# Predictions of a model fitted to DFT for possibly hypothetical materials (not simulated directly)

According to ML-r²SCAN, Sc$_{2}$VHf (R$\bar{3}$m) has a magnetic moment of 0.001 Bohr magnetons per atom.